Machine-learning estimates, not calculations

| Compound | Functional | Remark | Work of separation [J/m²] |
|---|---|---|---|
| Nb$_2$Se (100) on P (010) | surrogate r2SCAN+rVV10 | this method failed a lab check: work of separation | 1.26 |
| Cu$_6$Sn$_5$ (100) on YAg (110) | surrogate r2SCAN+rVV10 | - | 2.36 |
| Nb$_3$Ge (111) on Ta$_2$C (01$\bar{1}$1) | surrogate r2SCAN+rVV10 | - | 3.77 |
| Fm-3m ThN(100) on Im-3m Ta(100) | surrogate r2SCAN+rVV10 | - | 2.8 |
| CrO$_2$ (110) on LiBr (100) | surrogate r2SCAN+rVV10 | this method failed a lab check: work of separation | 0.66 |
| Li (110) deposited on SiO$_2$ (111) (α-cristobalite type) | surrogate r2SCAN+rVV10 | this method failed a lab check: a work of adhesion's change between two substrates | 1.44 |
| Zr$_3$AlN (021) on NiGe (001) | surrogate r2SCAN+rVV10 | - | 3.64 |
| Rb2PtCl6(111) on Pd3P2S8(0001) | surrogate r2SCAN+rVV10 | - | 0.12 |
| Nb$_2$GaC (0001) on SnO$_2$ (100) | surrogate r2SCAN+rVV10 | this method failed a lab check: work of separation | 4.35 |
| TiSi$_2$ (010) [Cmcm] on InTaO$_4$ (110) | surrogate r2SCAN+rVV10 | this method failed a lab check: work of separation | 2.09 |
| CsO (011) on La$_2$O$_2$Se (01$\bar{1}$1) | surrogate r2SCAN+rVV10 | - | 0.28 |
| cubic CuI (110) on CuGaS$_2$ (110) | surrogate r2SCAN+rVV10 | - | 0.34 |
| LaMg$_3$ (100) on Ho$_2$O$_2$Se (01$\bar{1}$1) | surrogate r2SCAN+rVV10 | this method failed a lab check: work of separation | 1.48 |
| Im-3m Nb(110) on Pm-3m SrTiO3(100) | surrogate r2SCAN+rVV10 | this method failed a lab check: work of separation | 2.78 |
| NbRh$_3$ (110) on HfIr$_3$ (100) | surrogate r2SCAN+rVV10 | - | 5.88 |
| Nb3Al2C(100) on Cs2PtCl6(100) | surrogate r2SCAN+rVV10 | this method failed a lab check: work of separation | 0.73 |
| Cu$_3$Al (021) on B$_6$As (01$\bar{1}$2) | surrogate r2SCAN+rVV10 | this method failed a lab check: work of separation | 2.66 |
| Cmc21 WP2(010) on Fm-3m TiC(100) | surrogate r2SCAN+rVV10 | - | 1.8 |
| BeAl$_2$O$_4$ (100) on Si$_3$Ge (210) [diamond structure (310)] | surrogate r2SCAN+rVV10 | - | 1.89 |
| AgGaS$_2$ (101) on ScAlCO (10$\bar{1}$1) | surrogate r2SCAN+rVV10 | - | 1.62 |
| Ga (010) deposited on pseudobrookite-structured Ta$_3$N$_5$ (110) | surrogate r2SCAN+rVV10 | this method failed its lab check | 1.17 |
| Fm-3m LaN(100) on Pna21 CdP2(100) | surrogate r2SCAN+rVV10 | - | 1 |
| HgIn (10$\bar{1}$4) on OsSb$_2$ (110) | surrogate r2SCAN+rVV10 | this method failed a lab check: work of separation | 1.37 |
| WSi$_2$ (101) on NdHg (110) | surrogate r2SCAN+rVV10 | - | 2.54 |
| Lu (0001) on Ba$_3$Nb$_2$O$_8$ (0001) | surrogate r2SCAN+rVV10 | this method failed a lab check: work of separation | 0.83 |
| TaNi$_3$ (001) on SrTiO$_3$ (110) | surrogate r2SCAN+rVV10 | this method failed a lab check: work of separation | 1.58 |
| P-3m1 Ac2O3(0001) on Fm-3m MgO(100) | surrogate r2SCAN+rVV10 | - | 0.52 |
| Pm-3n V3Ge(111) on P6/mmm BaAg5(0001) | surrogate r2SCAN+rVV10 | - | 2.46 |
| ferroelectric orthorhombic HfO$_2$ (100) on MgCN$_2$ (01$\bar{1}$2) | surrogate r2SCAN+rVV10 | - | 1.12 |
| NbC (100) on Nb$_2$GaC (0001) | surrogate r2SCAN+rVV10 | - | 4.11 |
| As (0001) on KYS$_2$ (10$\bar{1}$4) | surrogate r2SCAN+rVV10 | this method failed a lab check: work of separation | 0.34 |
| Fd-3m NdPt2(100) on I4/mcm Cr5B3(101) | surrogate r2SCAN+rVV10 | - | 4.18 |